Provenance: each value below was estimated by a machine-learned model emulating the named method, and none was calculated or measured. Some random noise has been added.

For the bulk-to-interface transfer energy (dopant energy at the best interface site minus that in the semiconductor) for S substituting for Si placed at the W-on-SiGe(110) interface (remark: an idealized interface), the ML-predicted r2SCAN meta-GGA value is -2.39 eV.
ML-predicted HSE06 hybrid DFT | a Ba$_{\mathrm{Ge}}$-Al$_{\mathrm{Si}}$ pair in zincblende Si$_{0.5}$Ge$_{0.5}$ (modeled as an ordered alloy) | binding energy (positive if they attract) (between neutral defects) | 1.05 eV
In the case of bromine substituting for oxygen paired with gold substituting for germanium in α-quartz germanium dioxide, the binding energy (positive if they attract) (between neutral defects) from ML-predicted HSE06 hybrid DFT is 4.59 eV.
System: substitutional P on the Ge site adjacent to an interstitial Zr atom (P_Ge–Zr_i) in zinc-blende Si0.5Ge0.5 (F-43m, no. 216, an ordered alloy); functional: ML-predicted HSE06 hybrid DFT; binding energy (positive if they attract) (between neutral defects): 0.77 eV.
The ML-predicted HSE06 hybrid DFT value of the E_bind (isolated defects minus complex) for neutral pair from neutral constituents for a boron–tungsten defect pair (B_Si–W_Ge) in zinc-blende SiGe (ordered alloy) is 0.07 eV.
Within the ML-predicted r2SCAN+rVV10 approximation, the work of adhesion (energy per area to part the interface into relaxed surfaces, leaving the impurity where the energy is lower) for NiAl(110) in contact with CoSi(001) (FeSi type) across an interface containing 6.1e14 atoms/cm² of H (remark: this method has passed no lab check, and failed one on pairs that react) takes the value 2.35 J m⁻².
